Crystal  Symmetry  System  Method  Result
Pb2P2Te6  #7  neutral Te vacancy (V(Te)), Te-rich  ML-r²SCAN  change in total magnetic moment 0.00 Bohr magnetons
Mn3Ag3YO8  #166  -  ML-r2SCAN+rVV10  ferromagnetic stabilization energy relative to the lowest competing magnetic order -2 meV per magnetic atom
Mo3Sn4Ag3CsSi3As12  #1  -  ML-r2SCAN+rVV10  mean atomic volume 23.8 A^3/atom
Cr8Mg3AgF48  #2  -  ML-r2SCAN+U  ferromagnetic stabilization energy relative to the lowest competing magnetic order -1 meV per magnetic atom